# Estimates from a network trained on simulations for possibly hypothetical materials

* trigonal B₄NiSn₈ [P-3, no. 147]: ML-r2SCAN+rVV10 incompressibility 75 GPa
* crystalline Ti₃WN₄/a-HfSiO₄, with 4.5 O/nm² at the interface: ML-r²SCAN (remark: a learned potential made the glass) unrelaxed W_ad 2.91 J m⁻²
* a-Ni₅₅C₄₅ (at.%, 2.555 g/cc): ML-r2SCAN+rVV10 (remark: a learned potential made the glass) Young modulus 223 GPa
* monoclinic LiMg₂SbP [P2₁, no. 4], (010) face, from the bulk band edges: ML-r2SCAN+rVV10 IP 4.22 eV
* CsSc2AsTe2 [P-3m1], (01-12) surface: ML-r²SCAN IP 3.97 eV
* BaRh2Ru5 [Immm]: ML-r²SCAN Drude plasma frequency 4.57 eV
* crystalline TiN on amorphous HfO2: ML-r²SCAN (remark: a learned potential made the glass) unrelaxed W_ad 1.80 J m⁻²
* RbF [Fm-3m]: ML-HSE06 optical permittivity ε_opt 1.99